crystal	symmetry	case	theory	remark	result
NaSbCl2F4	Cmmm, orthorhombic	-	ML-r2SCAN	-	high-frequency relative permittivity 2.12
TiAl on AlP(001)	-	-	ML-r2SCAN	-	interface energy E_int 0.56 J m⁻²
BAs	R3m, rhombohedral	C dopant on an As site (C_{As})	an ML model of the study of a defect (r2SCAN+rVV10, against HSE06's band edges)	further charges may be stable	E_form (mid-gap Fermi level, growth conditions favoring the defect) 1.46 eV
amorphous Si39.5Al2.1O11.1N47.3	-	-	ML-r2SCAN with HSE06's shift	a learned potential made the glass; this method failed a lab check	estimated Tauc band gap 4.76 eV
lanthanum ruthenium telluride LaRu3Te	Pm-3m, cubic	(110) surface	ML-r2SCAN	-	vacuum work function 3.53 eV
Ni2P on an α-Ga2O3(11-20) substrate	-	-	ML-r2SCAN	-	interface energy E_int 1.30 J m⁻²
CrP3O9	P-6c2, hexagonal	-	ML-r2SCANh	-	formation energy from the elements -2.41 eV per atom
SiSeS	P21/c	interstitial H	an ML model of the study of a defect (r2SCAN+rVV10, against HSE06's band edges)	further charges may be stable	E_form (mid-gap Fermi level, growth conditions favoring the defect) 1.84 eV
intermetallic Mn3Al4GaSn2	P2/c, monoclinic	-	ML-r2SCAN	-	bare plasma frequency ωpl 2.85 eV
MoSc/ZrO2 gate stack, with 4.5 O/nm² at the interface	-	-	ML-r2SCAN	a learned potential made the glass; this method failed a lab check	WF_eff 3.53 eV
Bi3SeTe3	P63/m	(12-31) surface	ML-r2SCAN+rVV10	-	vacuum work function 4.19 eV
S2Ge2AsP3	C2	O on P's site	ML-r2SCAN with HSE06 band edges	further charges may be stable	donor level (+/0) above Ev 0.61 eV
Cr8PdNb6MoO32	P1	(011) surface	ML-r2SCAN	-	specific surface energy 1.14 J m⁻²
C4H14Al2N2O10P2	P21/c, monoclinic	-	ML-r2SCAN+rVV10	-	hole effective mass 9.3 m₀
WRhIr2	Ama2	neutral Ir vacancy, Ir-rich	ML-r2SCAN	-	formation enthalpy 2.54 eV
Ca2In4GeMn3	P-4m2	-	ML-r2SCAN	-	formation energy from the elements -0.26 eV per atom
SnCdSbP	Cc, monoclinic	In dopant on a Cd site (In_{Cd}), in the growth that favours it most	ML-r2SCAN+rVV10 with HSE06 band edges	further charges may be stable	E_form (EF at midgap) 0.19 eV
Cu(111)–monolayer SnSe interface	-	-	ML-r2SCAN+rVV10 with HSE06 band edges	this method failed a lab check	n-type barrier height 0.71 eV
Sc3TiRh4SbTe3	P-43m	(110) surface	ML-r2SCAN+rVV10	-	specific surface energy 1.52 J m⁻²
Sr2Ta2O7(010)/Ba3V2O8(0001) heterostructure	-	-	ML-r2SCAN+rVV10 with HSE06 band edges	-	VBM of Sr2Ta2O7 relative to Ba3V2O8 -0.70 eV
junction between PbSnO3 and LaScO3, pseudomorphic on LaAlO3(001)	-	-	an ML model of a dielectric-dependent hybrid+SOC	this method failed a lab check	CBM of LaScO3 relative to PbSnO3 2.40 eV
promethium nickel scandium sulfide PmNi8Sc7S16	Pm, monoclinic	-	ML-r2SCANh	-	high-frequency relative permittivity 10.5
LaGa2 on a Si(111) substrate, with Li segregated at the interface	-	-	ML-r2SCAN with HSE06 band edges	this method failed a lab check	n-type barrier height 0.35 eV
largely disordered CaW/Al2O3 gate stack	-	-	ML-r2SCAN	a learned potential made the glass; this method failed a lab check	WF_eff 3.22 eV
amorphous titanium barium aluminum oxide (Ti0.44Ba0.32Al0.24O1.56)	-	-	ML-r2SCAN+rVV10	a learned potential made the glass	density 4.22 g/cm3
sodium tin selenide NaSnSe2	R-3m, rhombohedral	-	ML-r2SCAN	-	modulus of rigidity 22.3 GPa
GaPO4(100) surface	P42/m, tetragonal	-	ML-r2SCAN	-	ionization potential 8.28 eV
KTA (KTiO5As)	-	neutral O vacancy (V_{O}), O-rich	ML-HSE06	-	formation enthalpy 2.23 eV
C28H38Br2Cu2As2P2PtS2	P-1, triclinic	-	ML-r2SCAN+rVV10	-	electron effective mass m* 5.4 m₀
intermetallic FePd4In(110) surface	C2/m, monoclinic	-	ML-r2SCAN	-	specific surface energy 1.49 J m⁻²
LaO2H	P21/m, monoclinic	-	ML-r2SCAN+rVV10	-	modulus of rigidity 38.1 GPa
MgFeO3	P-1	-	ML-r2SCAN+U and HSE06	-	static εr 14.6